These calculated values have been blurred a little, so none is exact

| formula | space group | system | theory | remark | result |
|---|---|---|---|---|---|
| wurtzite ZnO | - | Ag_Zn–Vac_Zn complex | approximate HSE06 hybrid DFT | - | complex binding energy for Ag_Zn^{×} + Vac_Zn^{•} → (Ag_Zn–Vac_Zn)^{•} (positive means attraction) 0.04 eV |
| HfZrO4 | No. 7 | Y_Zr–H_i complex, an ordered alloy | approximate HSE06 hybrid DFT | - | charge-state transition level (0/-2) referenced to the VBM 4.25 eV |
| α-Al2O3 | No. 167 | Vac_Al–Vac_O complex | approximate HSE06 hybrid DFT | - | charge-state transition level (+1/0) under the CBM 6.92 eV |
| ZrSiO4 | No. 141 | Vac_O–Vac_Si complex | approximate HSE06 hybrid DFT | v_O–v_Si can rearrange into a lower defect | charge-state transition level (-2/-3) referenced to the VBM 6.04 eV |
| 2H-WSe2 | - | Vac_Se–Vac_W complex | approximate HSE06 hybrid DFT | the host may rearrange around v_Se–v_W(-2) | complex binding energy for Vac_Se^{×} + Vac_W′′ → (Vac_Se–Vac_W)′′ (positive means attraction) 2.48 eV |
| Pt | Fm-3m | B migration by the interstitial mechanism, fcc | approximate r2SCAN meta-GGA | - | 3D migration barrier 1.28 eV |
| hcp Ti | - | diffusion of Ti-site Sn via Ti vacancies | approximate r2SCAN meta-GGA | - | 2D migration barrier in the (0 0 1) plane 0.08 eV |
| InGaZnO4 | P2/m | N on O's site next to interstitial H, an ordered alloy | approximate HSE06 hybrid DFT | - | complex binding energy for neutral pair from neutral constituents (positive means attraction) 2.16 eV |
| beta-Si3N4 | P63/m | C on Si's site next to a vacancy of Si | approximate HSE06 hybrid DFT | C_Si–v_Si(+2) can rearrange into a lower defect; the host may rearrange around C_Si–v_Si(+2); C_Si–v_Si can rearrange into a lower defect; v_Si can rearrange into a lower defect | complex binding energy for C_Si^{•} + Vac_Si^{×} + h⁺ → (C_Si–Vac_Si)^{••} (positive means attraction) 2.89 eV |
| B3 AlAs | - | Si_Al–Si_Al complex | approximate HSE06 hybrid DFT | - | complex binding energy for Fermi level in the middle of the gap (positive means attraction) -0.5 eV |
| diamond-cubic Si | - | He diffusing interstitially, neutral | approximate HSE06 hybrid DFT | - | 3D migration barrier 0.73 eV |
| h-BN | No. 194 | Si_B–Vac_N complex | approximate HSE06 hybrid DFT | - | charge-state transition level (+2/+1) referenced to the VBM 1.4 eV |
| monoclinic HfO2 | - | La_Hf–Sn_Hf complex | approximate HSE06 hybrid DFT | - | complex binding energy for Fermi level at the conduction band minimum (positive means attraction) -0.54 eV |
| 4H-SiC | - | Vac_C–Vac_C complex | approximate HSE06 hybrid DFT | - | complex binding energy for Vac_C^{×} + Vac_C^{•} → (Vac_C–Vac_C)^{•} (positive means attraction) 1.79 eV |
| wurtzite GaN | - | Si_Ga–Vac_N complex | approximate HSE06 hybrid DFT | - | charge-state transition level (+1/0) under the CBM 0.03 eV |
| C | Fd-3m | Al on C's site next to O on C's site | approximate HSE06 hybrid DFT | - | charge-state transition level (+1/0) referenced to the VBM 0.8 eV |